Formula  Space group  Case  Method  Result
lizardite (Mg<sub>3</sub>Si<sub>2</sub>O<sub>9</sub>H<sub>4</sub>)  P31m  -  ML-r²SCAN+rVV10  distance to the next conduction band 1.8 eV
SrNiMoO<sub>9</sub>P<sub>2</sub>  Pnma  -  ML-r²SCAN+U  distance to the next conduction band of its spin 0.0 eV
Sc<sub>4</sub>SnCBi  Cmcm  -  ML-r2SCAN meta-GGA  mean sound speed 3.2 km/s
C16H15ClO2S  P-1  -  ML-r²SCAN+rVV10 shifted to the HSE06 gap  onset of direct absorption at 1 per μm 4.2 eV
Hf<sub>2</sub>Sc<sub>2</sub>Si<sub>5</sub>MoPd<sub>4</sub>  R3m  -  ML-r2SCAN meta-GGA  unscreened plasma energy of free electrons 1.8 eV
Zn<sub>3</sub>MgSi<sub>2</sub>  R-3  -  ML-r²SCAN+rVV10  volume 17 Å³ per atom
La3Co2Ni4  C2/m  -  ML-r2SCAN meta-GGA  width of hyperbolic range 0.00 eV
MnScP  Pnma  -  ML-r2SCAN meta-GGA  spin polarisation at Fermi level -29 %
MnPSbO<sub>6</sub>  P3m1  -  ML-r²SCAN+U  Curie Weiss temperature -29 K
NaBO<sub>4</sub>H<sub>4</sub>  P2<sub>1</sub>/c  -  ML-r2SCAN meta-GGA  r2SCAN gap without the coupling 5.8 eV
MoGe  I41/a  -  ML-r2SCAN meta-GGA  interband ε2 (1.5 eV) 22
SnZnCa<sub>2</sub>  Fm-3m  -  ML-r2SCAN meta-GGA  vibrational free energy (50 K) 21 meV/atom
NiRb<sub>2</sub>Br<sub>3</sub>Cl  Amm2  -  ML-r²SCAN+rVV10 shifted to the HSE06 gap  onset of direct absorption at 10 per μm 4.0 eV
In<sub>4</sub>Ni<sub>2</sub>LaSr  Amm2  -  ML-r2SCAN meta-GGA  lowest plasma frequency 3.2 eV
TlAlF4  P4/mmm  -  ML-r²SCAN shifted to the HSE06 gap  efficiency of an ideal solar cell 0.5 μm thick by direct absorption 0 %
BaSrCoSb  F-43m  at 300 K  ML-r²SCAN+rVV10  lattice thermal diffusivity 1.2 mm²/s